Properties predicted by machine learning for real and hypothetical materials.

Task: estimate the ML-r2SCAN meta-GGA result for NaLi$_2$Cu$_2$SbO$_6$ (C2/m, #12).
Answer: formation energy from the elements -1.55 eV/atom

Task: estimate the ML-r2SCAN+U result for Co2As3O10 (P-1).
Answer: formation energy from the elements -1.35 eV/atom

Task: estimate the ML-r2SCAN+rVV10 result for ordered LiHf$_6$Se$_{4.5}$S$_{7.5}$ (I4/mcm, #140).
Answer: formation energy from the elements -1.67 eV/atom

Task: estimate the ML-r2SCAN meta-GGA result for Ag3Te2 (Ibam).
Answer: formation energy from the elements -0.03 eV/atom

Task: estimate the ML-r2SCAN meta-GGA result for V12In6FeIr3Ru2 (P4/mmm).
Answer: formation energy from the elements -0.22 eV/atom

Task: estimate the ML-r2SCAN meta-GGA result for Rh$_5$Ir (Cmmm, #65).
Answer: formation energy from the elements 0.00 eV/atom

Task: estimate the ML-r2SCAN+rVV10 result for Sr$_4$Se$_3$ (Pm$\bar{3}$m, #221).
Answer: formation energy from the elements -1.93 eV/atom

Q: What does ML-r2SCAN+rVV10 give for ZnP$_{10}$Al$_2$As$_2$Te$_{13}$ (Cm, #8)?
A: The formation energy from the elements is -0.05 eV/atom.

Q: What does ML-r2SCAN+rVV10 give for C$_{10}$H$_{11}$IS$_4$ (P$\bar{3}$m1, #164)?
A: The formation energy from the elements is 0.02 eV/atom.

Q: What does ML-DFT (PBEsol) give for Ba2Eu4SbP2H6 (R-3m)?
A: The formation energy from the elements is -0.84 eV/atom.

Q: What does ML-r2SCAN meta-GGA give for SrCa3Ag (P21/m)?
A: The formation energy from the elements is -0.08 eV/atom.

Task: estimate the ML-r2SCAN meta-GGA result for CaYRhAg (P4mm).
Answer: formation energy from the elements -0.50 eV/atom

Task: estimate the ML-r2SCAN meta-GGA result for Fe4Ru5Rh3Sn4 (P-43m).
Answer: formation energy from the elements -0.20 eV/atom

Task: estimate the ML-r2SCAN+rVV10 result for Rb$_3$Ac$_2$NpSe$_6$ (C2/m, #12).
Answer: formation energy from the elements -2.00 eV/atom

Task: estimate the ML-r2SCAN+rVV10 result for CsAgMn$_3$S$_4$ (P6/mmm, #191).
Answer: formation energy from the elements -1.01 eV/atom

Task: estimate the ML-r2SCAN meta-GGA result for Zr$_4$TiBi (C2/c, #15).
Answer: formation energy from the elements -0.14 eV/atom

Q: What does ML-r2SCAN+rVV10 give for YRuTlSb3 (R3m)?
A: The formation energy from the elements is -0.41 eV/atom.

Q: What does ML-r2SCAN+U give for Ba2Ca4Mn5TcO18 (P-3)?
A: The formation energy from the elements is -2.54 eV/atom.

Q: What does ML-r2SCAN meta-GGA give for LaAgW2 (P-6c2)?
A: The formation energy from the elements is 0.14 eV/atom.

Q: What does ML-r2SCAN meta-GGA give for K4HfC7N12 (I-4m2)?
A: The formation energy from the elements is -0.46 eV/atom.

Task: estimate the ML-r2SCAN+U result for BaCo$_2$F$_6$ (P$\bar{3}$1m, #162).
Answer: formation energy from the elements -2.96 eV/atom

Task: estimate the ML-r2SCAN meta-GGA result for Sr3In2Sn3 (Cmcm).
Answer: formation energy from the elements -0.62 eV/atom

Q: What does ML-r2SCAN+rVV10 give for In$_9$Ge$_4$Pt$_2$O$_{24}$ (R3m, #160)?
A: The formation energy from the elements is -1.67 eV/atom.

Q: What does ML-r2SCAN+rVV10 give for NaCrGeSe$_3$ (P2$_1$/m, #11)?
A: The formation energy from the elements is -0.79 eV/atom.

Task: estimate the ML-HSE06 hybrid DFT result for cadmium zirconate (Pnma, #62).
Answer: formation energy from the elements -2.55 eV/atom

Q: What does ML-r2SCAN meta-GGA give for RbNdTa$_2$O$_7$ (P4/mmm, #123)?
A: The formation energy from the elements is -3.21 eV/atom.

Task: estimate the ML-r2SCAN meta-GGA result for Pt$_2$Mn$_2$In (Cmmm, #65).
Answer: formation energy from the elements -0.55 eV/atom

Q: What does ML-r2SCAN+D4 give for Sc6BTe5 (C2/m)?
A: The formation energy from the elements is -1.23 eV/atom.

Task: estimate the ML-r2SCAN meta-GGA result for La$_2$PtSi$_6$ (C2/m, #12).
Answer: formation energy from the elements -0.69 eV/atom

Q: What does ML-r2SCAN meta-GGA give for KCoMnTe2 (P2221)?
A: The formation energy from the elements is -0.60 eV/atom.

Q: What does ML-r2SCAN+rVV10 give for LaSn4As3Se2 (Ima2)?
A: The formation energy from the elements is -0.58 eV/atom.

Task: estimate the ML-r2SCAN+rVV10 result for K3Ba8Cu2Ir2Au2Br11 (P1).
Answer: formation energy from the elements -1.63 eV/atom